Estimated by a model fitted to DFT

[ML-estimated r²SCAN+rVV10] WC(10-10) (P-6m2)/TlBr(110) (Pm-3m) interface (remark: this method failed a lab check: work of separation): W_sep = 0.6 J/m²
[ML-estimated r²SCAN+rVV10] RhSi(100) (P213)/Ba3SnO(100) (Pm-3m) interface: W_sep = 1.8 J/m²
[ML-estimated r²SCAN+rVV10] TaAs2(20-1) (C2/m)/RbLaO2(10-14) (R-3m) interface (remark: this method failed a lab check: work of separation): W_sep = 0.7 J/m²
[ML-estimated r²SCAN+rVV10] RuAl(100) (Pm-3m)/PdP2O6(010) (Pmna) interface (remark: this method failed a lab check: work of separation): W_sep = 1.8 J/m²
[ML-estimated r²SCAN+rVV10] BiOBr(001) (P4/nmm)/Sr2NBr(10-11) (R-3m) interface: W_sep = 0.4 J/m²
[ML-estimated r²SCAN+rVV10] Ta5B6(010) (Cmmm)/MgAu(111) (Pm-3m) interface: W_sep = 2.9 J/m²
[ML-estimated r²SCAN+rVV10] Hf2S(0001) (P63/mmc)/BeO(10-10) (P63mc) interface (remark: this method failed a lab check: work of separation): W_sep = 1.4 J/m²
[ML-estimated r²SCAN+rVV10] ZnGeAs2(110) (I-42d)/ZnSnP2(110) (I-42d) interface: W_sep = 1.8 J/m²
[ML-estimated r²SCAN+rVV10] NiSb(10-10) (P63/mmc)/LaN(100) (Fm-3m) interface (remark: this method failed a lab check: work of separation): W_sep = 1.2 J/m²
[ML-estimated r²SCAN+rVV10] I-42d CuInSe2(110) on Pm-3m Ca3SnO(110): W_sep = 1.4 J/m²
[ML-estimated r²SCAN+rVV10] Pm-3m Fe4N(110) on Pnnm PtO2(100) (remark: this method failed a lab check: work of separation): W_sep = 4.1 J/m²
[ML-estimated r²SCAN+rVV10] FeCo(110) (Pm-3m)/RbErS2(10-14) (R-3m) interface (remark: this method failed a lab check: work of separation): W_sep = 1.5 J/m²
[ML-estimated r²SCAN+rVV10] Ta3B2(110) (P4/mbm)/Zn2SnO4(100) (Imma) [spinel (110)] interface (remark: this method failed a lab check: work of separation): W_sep = 3.5 J/m²
[ML-estimated r²SCAN+rVV10] LaTe(100) (Fm-3m)/Ag(100) (Fm-3m) interface: W_sep = 1.2 J/m²
[ML-estimated r²SCAN+rVV10] Cu3Ge(001) (Pmmn)/Co2MnGe(111) (Fm-3m) interface: W_sep = 3.5 J/m²
[ML-estimated r²SCAN+rVV10] Sr2Nb2O7(010) (Cmc21)/ZnAl2S4(110) (Fd-3m) interface: W_sep = 0.7 J/m²
[ML-estimated r²SCAN+rVV10] Nb3Si2(110) (P4/mbm)/ZrGe(001) (Pnma) interface: W_sep = 3.2 J/m²
[ML-estimated r²SCAN+rVV10] Sb(0001) (R-3m)/YAg(111) (Pm-3m) interface: W_sep = 2.2 J/m²
[ML-estimated r²SCAN+rVV10] In(110) (I4/mmm)/SiO2(01-11) (P3221) interface (remark: this method failed a lab check: work of separation): W_sep = 0.9 J/m²
[ML-estimated r²SCAN+rVV10] R-3c LaAlO3(10-14) on Pm-3m TlCl(110): W_sep = 0.8 J/m²
[ML-estimated r²SCAN+rVV10] Li(110) (Im-3m)/CaI2(0001) (P-3m1) interface (remark: this method failed a lab check: work of separation): W_sep = 0.2 J/m²
[ML-estimated r²SCAN+rVV10] I4/mmm HfH2(101) on P4/mbm Ta3B2(110): W_sep = 3.9 J/m²
[ML-estimated r²SCAN+rVV10] FeAl3Si2(100) (Pbcn)/Ti2AlC(0001) (P63/mmc) interface: W_sep = 3.7 J/m²
[ML-estimated r²SCAN+rVV10] Fm-3m Ni(100) on R-3m NiCl2(0001) (remark: this method failed a lab check: work of separation): W_sep = 0.4 J/m²